Learned estimates of DFT results (not first-principles results):

Task: estimate the ML-DFT-r2SCAN result for triclinic Ru$_2$ZnGa$_2$ (space group P$\bar{1}$, No. 2).
Answer: ω$_p$ 1.7 eV

Task: estimate the ML-DFT-r2SCAN result for tetragonal LaNi$_4$In$_6$ (space group I$\bar{4}$2m, No. 121).
Answer: ω$_p$ 2.4 eV

Task: estimate the ML-r²SCAN+U result for orthorhombic Li$_2$MnCo$_2$AgSe$_3$F$_6$ (space group Fmm2, No. 42).
Answer: ω$_p$ 1.7 eV

Task: estimate the ML-DFT-r2SCAN result for MoCrCo12 (space group Amm2).
Answer: ω$_p$ 3.4 eV